Please note that all values here are machine-learned estimates of the indicated method's results, not actual calculations or measurements. Some random noise has been added.

Note on a cobalt–cobalt defect pair (Co(Ge)–Co(Ge)) in zinc-blende Si₀.₅Ge₀.₅ (F4̄3m, an ordered alloy): binding energy (positive if they attract) (between neutral defects) with estimated HSE06 is 0.06 eV.
Method: estimated r2SCAN; property: bulk-to-interface segregation energy; structure: carbon on a host lattice site at the TaCr2/Si(111) interface (remark: an idealized interface); value: 0.0 eV.
In the case of Li on Ge's site next to interstitial Cu in zinc-blende SiGe (F-43m, an ordered alloy), the E$_{bind}$ (positive = bound) for neutral defects from estimated HSE06 is about 3.2 eV.
For a complex of Cl in an interstitial position and a substitutional Mn impurity at the In site in indium phosphide, the binding energy E_b (energy cost of separating the pair) for neutral pair from neutral constituents expected from estimated HSE06 is 0.5 eV.
In the estimated HSE06 description of a complex of one vacancy and two Bi and two C on adjoining lattice sites in diamond cubic silicon (Fd-3m), the vacancy-dopant cluster binding energy (amount by which the neutral cluster lies below all its isolated neutral parts) is 5.22 eV.
Estimated relaxed interfacial work of separation for an overlayer of Mo(110) on SrO-ended cubic perovskite-structured SrTiO3(001) with carbon impurities at 1.2e15 cm⁻² at the buried interface (remark: this method failed a lab check: a work of adhesion's change between two substrates) (estimated r2SCAN+rVV10): 0.8 J/m2.
Estimated r2SCAN puts the work of separation (relaxed separated slabs minus the joined interface, per unit area, with the impurity on its preferred side) for Cr(110) on CrB-structured YSi(111) with a sheet density of 8.5e14 carbon atoms per cm² between them (remark: not checked against measurements) at 2.7 J/m2.
At the estimated HSE06 level, the capture energy (drop in energy on adding one neutral interstitial to the neutral cluster) for the defect in diamond cubic Si (Fd-3m) made by adding an extra chlorine atom between lattice sites to a dopant-vacancy complex of composition BV is 4.36 eV.
The short answer is that the estimated r2SCAN work of separation (relaxed separated slabs minus the joined interface, per unit area, with the impurity on its preferred side) for a film of Ag(001) on anti-rutile-structured Ti2N(101) with a sheet density of 2.3e14 chlorine atoms per cm² at the interface (remark: not checked against measurements) is 1.0 J/m2.
[estimated HSE06] The total binding energy (fully separated minus clustered, neutral charge states throughout) for the dopant-decorated vacancy Be3SeV in elemental silicon is 7.2 eV.
Result for the Cu(001)-on-Al-ended 211 MAX-structured V2AlC(0001) interface carrying carbon at an areal density of 5.0 nm^-2 (remark: not checked against measurements), estimated r2SCAN level, work of separation: 2.4 J/m2.
Estimated dopant segregation energy (best interface site relative to the semiconductor interior, negative if the interface is preferred) for one lithium atom in an interstitial position at the interface that Si(100) forms with K (remark: an idealized interface) (estimated r2SCAN): -0.4 eV.
Entry for a dopant-vacancy complex of composition SnV in diamond-cubic Ge (Fd-3m) with an interstitial titanium atom attached: estimated HSE06 attachment energy (one extra neutral interstitial joining a neutral cluster, positive if bound) = 2.4 eV.
Applied to Br on O's site next to interstitial N in tetragonal SrTiO3 (I4/mcm), estimated HSE06 gives the pair binding energy (positive = bound) for neutral pair from neutral constituents as about 2.6 eV.
Based on estimated r2SCAN+rVV10, the work of separation after relaxation for the Pb(001)/B-ended aluminium diboride-structured NbB2(0001) interface after the addition of 5.0e14 carbon atoms per square centimetre (remark: this method has passed no lab check, and failed one on pairs that react) is estimated at 0.7 J/m2.
If you need the relaxed film-substrate work of separation for V(110) in contact with lithium niobate-structured LiTaO3(10-10) across an interface containing 4.3e14 carbon atoms per square centimetre (remark: this method failed a lab check: a work of adhesion's change between two substrates), estimated r2SCAN+rVV10 gives about 1.9 J/m2.
Next is the Ti$_\text{Si}$–W$_\text{i}$ complex in silicon-I, where estimated HSE06 puts the E$_{bind}$ (positive = bound) for neutral pair from neutral constituents at 1.4 eV.
Checked the estimated HSE06 E_bind (neutral defects, energy cost of separating the pair) for the Si–Hf complex (Si_Ge–Hf_Ge) in diamond-cubic Ge (Fd-3m, cubic) and got -0.1 eV.
